Neither calculated nor measured, every value below is a machine-learned model's estimate of what the named method would find. Some random noise has been added.

As for an interstitial W atom at the interface of SiGe(110) with an overlayer of SrSi (remark: an idealized interface), the bulk-to-interface segregation energy with surrogate r2SCAN comes out at -1.6 eV.
This section concerns LaZn on Si(001) with the Mn_i defect at the interface (remark: an idealized interface), whose interface segregation energy (lowest-energy interface site minus semiconductor bulk site) in surrogate r2SCAN is -2.0 eV.
Here the solute segregation energy (energy with the dopant at its preferred interface site less that with it in the semiconductor) for one Al atom in an interstitial position at the buried interface of a-HfO1.22N0.52-covered SiGe(001) (remark: an idealized interface; a learned potential made the glass) is given by surrogate r2SCAN as -3.92 eV.
For an interface between a-Ti0.8B0.2O1.63N0.18 and SiGe(001) containing Pd at an interstitial site (remark: an idealized interface; a learned potential made the glass), we find the surrogate r2SCAN interfacial dopant segregation energy to be -0.2 eV.
Checked the surrogate r2SCAN minimum segregation energy (interface minus semiconductor interior, at the most favourable site) for a substitutional P atom at an interface site in the RhSi/Ge(001) stack (remark: an idealized interface) and got about -1.5 eV.
Going by surrogate r2SCAN, the segregation energy per atom (most stable interface position minus a position inside the semiconductor) for an extra W atom between lattice sites at the interface of Si(110) with an overlayer of PdSi (MnP type) (remark: an idealized interface) should be about -1.85 eV.
The segregation energy that surrogate r2SCAN assigns to interstitial C at the Si(110) face beneath a layer of NiGe (remark: an idealized interface) is -2.26 eV.
With exchange and correlation described by surrogate r2SCAN, the segregation energy (dopant energy at the best interface site minus that inside the semiconductor) for Mg on the Si sublattice at the boundary between SiGe(001) and a film of LaRh2 (remark: an idealized interface) is -1.7 eV.
For the interface segregation energy (lowest-energy interface site minus semiconductor bulk site) for an extra Zn atom between lattice sites placed at the a-Y2O3-on-SiGe(001) interface (remark: an idealized interface; a learned potential made the glass), the surrogate r2SCAN value is about -1.8 eV.
Going by surrogate r2SCAN, the best-site segregation energy for interstitial Hf sitting between the Y2Au (relaxed from COD 2018284) film and the SiGe(001) surface (remark: an idealized interface) should be -1.9 eV.
When an interface between TaGe2 and Si(110) containing the Sb_Si substitutional defect (remark: an idealized interface) is treated with surrogate r2SCAN, the segregation energy (negative when the best interface site is more stable than a site inside the semiconductor) is -0.80 eV.
Applied to interstitial Ti at the interface between Ir2Si and Ge(110) (remark: an idealized interface), surrogate r2SCAN gives the best-site segregation energy as about -3.38 eV.
Note that the surrogate r2SCAN segregation energy (energy change on moving the dopant from inside the semiconductor to its most stable interface site) for Se at a site normally held by Ge at an interface site in the a-HfO2/Ge(001) stack (remark: an idealized interface; a learned potential made the glass) is -1.23 eV.
The surrogate r2SCAN prediction for the segregation energy (energy change on moving the dopant from inside the semiconductor to its most stable interface site) of Au3Zn on Si(111) with P substituting for Si at the interface (remark: an idealized interface) is about -0.90 eV.
For a system consisting of the B interstitial located at the Si(110)/NiGe (MnP type) boundary (remark: an idealized interface), the surrogate r2SCAN best-site segregation energy is -2.56 eV.
Applied to an extra H atom between lattice sites at the buried interface of SrSi-covered SiGe(110) (remark: an idealized interface), surrogate r2SCAN gives the segregation energy (energy change on moving the dopant from inside the semiconductor to its most stable interface site) as -1.50 eV.
For Rh2Ge on SiGe(001) with N occupying one Si site at the interface (remark: an idealized interface), the segregation energy (final minus initial energy as the dopant leaves the semiconductor interior for the best interface site) expected from surrogate r2SCAN is -2.1 eV.
The table lists the surrogate r2SCAN segregation energy (minimum dopant energy over interface sites minus its energy within the semiconductor) for the C_Si substitutional defect at the Ca/Si(111) interface (remark: an idealized interface) as 0.0 eV.
